Task: estimate the ML-r2SCAN+rVV10 with HSE06 band edges result for the orthorhombic Cu3Al(100)/trigonal Hf2N2S(0001) contact (remark: this method failed a lab check).
Answer: electron barrier height 0.05 eV

Q: What does ML-r2SCAN+rVV10 with HSE06 band edges give for the hexagonal HfB2(10-11)/cubic NaBr(100) contact (remark: this method failed a lab check)?
A: The electron barrier height is 1.76 eV.

Task: estimate the ML-r2SCAN+rVV10 with HSE06 band edges result for the orthorhombic YGe(001)/cubic TbN(100) contact (remark: this method failed a lab check; 4f levels left out).
Answer: electron barrier height -0.34 eV

Task: estimate the ML-r2SCAN+rVV10 with HSE06 band edges result for the W(110) [Im-3m]/SnSe(100) [Pnma] contact (remark: this method failed a lab check).
Answer: electron barrier height 0.15 eV

Task: estimate the ML-r2SCAN+rVV10 with HSE06 band edges result for Cmcm V2B3(010) on P42/nmc ZrO2(001) (remark: this method failed a lab check).
Answer: electron barrier height 1.34 eV

Task: estimate the ML-r2SCAN+rVV10 with HSE06 band edges result for P42/mnm IrO2(101) on Pnma LaScO3(001), fit 2 (remark: this method failed a lab check).
Answer: electron barrier height 3.21 eV

Task: estimate the ML-r2SCAN+rVV10 with HSE06 band edges result for the cubic PrPt2(110)/tetragonal ZrO2(100) contact (remark: this method failed a lab check; 4f levels left out).
Answer: electron barrier height 1.73 eV

Q: What does ML-r2SCAN+rVV10 with HSE06 band edges give for Fm-3m Al(100) on R-3c TeO3(0001) (remark: this method failed a lab check)?
A: The electron barrier height is -0.31 eV.

Task: estimate the ML-r2SCAN+rVV10 with HSE06 band edges result for the tetragonal TaAs(001)/orthorhombic BaSi2O5(100) contact (remark: this method failed a lab check).
Answer: electron barrier height 1.20 eV

Task: estimate the ML-r2SCAN+rVV10 with HSE06 band edges result for P63/mmc AuSn(10-11) on F-43m ErAuSn(110) (remark: this method failed a lab check; 4f levels left out).
Answer: electron barrier height 0.11 eV

Task: estimate the ML-r2SCAN+rVV10 with HSE06 band edges result for the cubic NdS(100)/cubic ZnSe(100) contact (remark: this method failed a lab check; 4f levels left out).
Answer: electron barrier height 0.26 eV

Task: estimate the ML-r2SCAN+rVV10 with HSE06 band edges result for the hexagonal NbSe2(0001)/hexagonal MoS2(0001) contact (remark: this method failed a lab check).
Answer: electron barrier height 1.15 eV

Task: estimate the ML-r2SCAN+rVV10 with HSE06 band edges result for the cubic Pb(111)/orthorhombic PtGeSe(010) contact (remark: this method failed a lab check).
Answer: electron barrier height 0.27 eV

Q: What does ML-r2SCAN+rVV10 with HSE06 band edges give for the tetragonal FePd(001)/orthorhombic BaCu4S3(010) contact, lattice match 2 (remark: this method failed a lab check)?
A: The electron barrier height is 0.03 eV.

Task: estimate the ML-r2SCAN+rVV10 with HSE06 band edges result for the cubic TaN(100)/rhombohedral LaSb5O12(10-14) contact (remark: this method failed a lab check).
Answer: electron barrier height 1.13 eV

Q: What does ML-r2SCAN+rVV10 with HSE06 band edges give for the cubic Cu(110)/cubic PbF2(111) contact, lattice match 2 (remark: this method failed a lab check)?
A: The electron barrier height is 1.81 eV.

Q: What does ML-r2SCAN+rVV10 with HSE06 band edges give for the cubic Au(100)/hexagonal InN(0001)A contact (remark: this method failed a lab check)?
A: The electron barrier height is -0.43 eV.

Q: What does ML-r2SCAN+rVV10 with HSE06 band edges give for the orthorhombic ScSi(001)/hexagonal CaAgP(10-10) contact (remark: this method failed a lab check)?
A: The electron barrier height is -0.03 eV.

Task: estimate the ML-r2SCAN+rVV10 with HSE06 band edges result for the hexagonal Ti5Si3(10-10)/orthorhombic Ba3GeO(010) contact (remark: this method failed a lab check).
Answer: electron barrier height 0.48 eV

Task: estimate the ML-r2SCAN+rVV10 with HSE06 band edges result for the orthorhombic SrSn(010)/orthorhombic BaCO3(100) contact (remark: this method failed a lab check).
Answer: electron barrier height 1.06 eV

Task: estimate the ML-r2SCAN+rVV10 with HSE06 band edges result for the tetragonal Zr3Te(100)/tetragonal CuBSe2(103) contact (remark: this method failed a lab check).
Answer: electron barrier height 1.33 eV

Q: What does ML-r2SCAN+rVV10 with HSE06 band edges give for the hexagonal Ti3Al(0001)/monoclinic Nb2O5(100) contact (remark: this method failed a lab check)?
A: The electron barrier height is 0.32 eV.

Task: estimate the ML-r2SCAN+rVV10 with HSE06 band edges result for the cubic MgPd(100)/tetragonal In2S3(001) contact (remark: this method failed a lab check).
Answer: electron barrier height -0.08 eV

Task: estimate the ML-r2SCAN+rVV10 with HSE06 band edges result for Pnma Ir2Si(100) on Fm-3m CaO(100) (remark: this method failed a lab check).
Answer: electron barrier height 2.17 eV